Estimated by a model fitted to DFT

monoclinic hafnia (P2_1/c), (La_Hf–Fe_Hf) defect complex
functional: estimated HSE
remark: shallow levels aren't counted
(0/1−) level's depth below the conduction band minimum: 4.74 eV

4H-SiC (P63mc), Ti on C's site next to Ti on Si's site
functional: ML-estimated HSE
binding energy Eb (energy released on pairing) for neutral pair from neutral constituents: 0.47 eV